ML-HSE06 + SOC predicts that the In$_x$Ga$_{1-x}$As (x = 0.0625)/AlP heterojunction, (001) orientation, at the in-plane lattice constant of InP (remark: this method failed a lab check) has a hole barrier from the first layer into the second of 0.78 eV.